Within ML-r2SCAN meta-GGA, Ge6Pd7Pt2Rh7 in Pmc21 is found to have an orientation-averaged linear expansion coefficient α(300 K) of 10.8 ppm/K.
Within ML-r2SCAN+rVV10, quasi-harmonic to first order, ZnAlAsTe in R3m is found to have a mean linear thermal expansion coefficient at room temperature from r2SCAN of 6.0 ppm/K.
epsilon-W2C was studied in ML-r2SCAN meta-GGA, where its orientation-averaged linear expansion coefficient α(300 K) equals 5.4 ppm/K.
Within ML-r2SCAN+rVV10, Ga3Si3Ag3Se8S4 in P1 is found to have an orientation-averaged linear expansion coefficient α(300 K) of 8.5 ppm/K.
ZnCoO2 in P42/mmc was studied in ML-r2SCAN, quasi-harmonic to first order, where its mean linear thermal expansion coefficient at room temperature from r2SCAN equals 3.4 ppm/K.
Within ML-r2SCAN meta-GGA, GeS2O6 in Pa-3, cubic is found to have an orientation-averaged linear expansion coefficient α(300 K) of 9.1 ppm/K.
Within ML-r2SCAN, quasi-harmonic to first order, Ta2Cu4O9 in P-3c1, trigonal is found to have a mean linear thermal expansion coefficient at room temperature from r2SCAN of 8.8 ppm/K.
Within ML-r2SCAN, quasi-harmonic to first order, Ni8ZrHfB2 in P6/mmm, hexagonal is found to have a mean linear thermal expansion coefficient at room temperature from r2SCAN of 9.4 ppm/K.